Estimated by a model fitted to DFT

compound, space group, system, functional, remark, (2+/+) defect level above the top of the valence band [eV]
polar orthorhombic HfO2, "Pca21, #29", Fe interstitial defect complexed with an Y substitutional on Hf, estimated HSE06, shallow levels aren't counted, 2.06